The (010) surface of C<sub>9</sub>H<sub>13</sub>N<sub>5</sub>O<sub>3</sub> (space group P-1, #2) was studied in ML-r2SCAN, where its ionization energy equals 5.59 eV.

Within ML-r2SCAN, largely disordered CaMo on amorphous ZrO2 (remark: a learned potential made the glass; this method failed a lab check) is found to have a Φ<sub>m</sub>,eff of 3.53 eV.

Within ML-HSE06 with spin–orbit coupling, the interface of In<sub>x</sub>Ga<sub>1−x</sub>P (x = 0.5) with InP (substrate: GaAs(001)) (remark: this method failed a lab check) is found to have a valence band offset (In<sub>0.5</sub>Ga<sub>0.5</sub>P relative to InP) of -0.18 eV.

the interface of In<sub>0.375</sub>Al<sub>0.25</sub>Ga<sub>0.375</sub>As with In<sub>x</sub>Al<sub>1−x</sub>P (x = 0.125) (substrate: InP(001)) was studied in ML-HSE06 with spin–orbit coupling (remark: this method failed a lab check), where its conduction band offset (In<sub>0.125</sub>Al<sub>0.875</sub>P relative to In<sub>0.375</sub>Al<sub>0.25</sub>Ga<sub>0.375</sub>As) equals 0.08 eV.

Within an ML model of a learned potential, a-Ga<sub>16</sub>Ge<sub>9</sub>Se<sub>37</sub>S<sub>38</sub> is found to have a mass density ρ<sub>m</sub> of 3.49 g/cm3.

The (31-1) surface of Pb<sub>4</sub>V<sub>4</sub>O<sub>11</sub> (space group C2/m, #12) was studied in ML-r2SCAN, where its surface energy equals 0.62 J/m².

Within ML-r2SCAN, BaMg<sub>8</sub>Pd<sub>4</sub> (space group I4/mmm, #139) is found to have an incompressibility of 59 GPa.

The (111) surface of Mn<sub>3</sub>Ir (space group Pm-3n, #223) was studied in ML-LDA, where its electron work function equals 4.67 eV.